ML estimates (not simulated directly)

[ML-r2SCAN+rVV10] Nb(110) on B-ended NbB2(0001) (aluminium diboride structure) (remark: this method failed a lab check): ideal work of separation = 5.88 J/m^2
[ML-r2SCAN+rVV10] NiSi2(110) with a Pb(001) overlayer (remark: this method failed a lab check): ideal work of separation = 1.11 J/m^2
[ML-r2SCAN+rVV10] HfSiO4(100) with a Zr(0001) overlayer (remark: this method failed a lab check): ideal work of separation = 1.74 J/m^2
[ML-r2SCAN+rVV10] VC(110) with a Rh(001) overlayer (remark: this method failed a lab check): ideal work of separation = 5.34 J/m^2
[ML-r2SCAN+rVV10] Zr(0001) on C(001) (diamond structure) (remark: this method failed a lab check): ideal work of separation = 4.43 J/m^2
[ML-r2SCAN+rVV10] Na(110) on ZnF2(100) (rutile structure) (remark: this method failed a lab check): ideal work of separation = 1.03 J/m^2
[ML-r2SCAN+rVV10] tetragonal zirconia-type ZrO2(001) with an Os(0001) overlayer (remark: this method failed a lab check): ideal work of separation = 1.55 J/m^2
[ML-r2SCAN+rVV10] Ti2N(111) with a Sn(100) overlayer (remark: this method failed a lab check): ideal work of separation = 1.90 J/m^2
[ML-r2SCAN+rVV10] W2C(111) with a Nb(110) overlayer (remark: this method failed a lab check): ideal work of separation = 4.40 J/m^2
[ML-r2SCAN+rVV10] OsB2(110) with a W(110) overlayer (remark: this method failed a lab check): ideal work of separation = 5.16 J/m^2
[ML-r2SCAN+rVV10] Mg(0001) on KCl(001) (rock salt structure) (remark: this method failed a lab check): ideal work of separation = 0.19 J/m^2
[ML-r2SCAN+rVV10] LaPO4(001) with a Mo(110) overlayer (remark: this method failed a lab check): ideal work of separation = 1.14 J/m^2
[ML-r2SCAN+rVV10] Sb(0001) on Ga-ended Ti2GaC(0001) (211 MAX structure) (remark: this method failed a lab check): ideal work of separation = 0.82 J/m^2
[ML-r2SCAN+rVV10] PbWO4(101) with a Bi(0001) overlayer (remark: this method failed a lab check): ideal work of separation = 0.27 J/m^2
[ML-r2SCAN+rVV10] LaScO3(100) with an Al3Sc(111) overlayer (remark: this method failed a lab check): ideal work of separation = 1.35 J/m^2
[ML-r2SCAN+rVV10] Nb2C(01−11) with a Pd(001) overlayer (remark: this method failed a lab check): ideal work of separation = 4.40 J/m^2
[ML-r2SCAN+rVV10] C49-type TiSi2(010) with a Ni(001) overlayer (remark: this method failed a lab check): ideal work of separation = 4.44 J/m^2
[ML-r2SCAN+rVV10] YVO4(110) with an Ir(111) overlayer (remark: this method failed a lab check): ideal work of separation = 0.96 J/m^2
[ML-r2SCAN+rVV10] Pb(111) on W-ended W2B(001) (CuAl2 structure) (remark: this method failed a lab check): ideal work of separation = 2.54 J/m^2
[ML-r2SCAN+rVV10] Pt(001) on ZrN(001) (rock salt structure) (remark: this method failed a lab check): ideal work of separation = 4.08 J/m^2
[ML-r2SCAN+rVV10] Ni(111) on Si-ended La2SiO5(010) (X1 oxyorthosilicate structure) (remark: this method failed a lab check): ideal work of separation = 1.09 J/m^2
[ML-r2SCAN+rVV10] baddeleyite-type ZrO2(−111) with an Os(0001) overlayer (remark: this method failed a lab check): ideal work of separation = 1.54 J/m^2
[ML-r2SCAN+rVV10] Al-ended Ti3AlC2(0001) with a CuZn(110) overlayer (remark: this method failed a lab check): ideal work of separation = 2.76 J/m^2
[ML-r2SCAN+rVV10] AgMg(110) on N-ended TaN(0001) (tungsten carbide structure) (remark: this method failed a lab check): ideal work of separation = 3.12 J/m^2